# Predictions of a model fitted to DFT for possibly hypothetical materials

| Formula | Space group | Theory | Result |
|---|---|---|---|
| hexagonal ScCsSe2 | P6_3/mmc | ML-r2SCAN+rVV10 and r2SCAN | highest polar longitudinal frequency 280 cm-1 |
| NbPbMn2 | P4/mmm | ML-DFT-r2SCAN | elastic constant (C66) 51.9 GPa |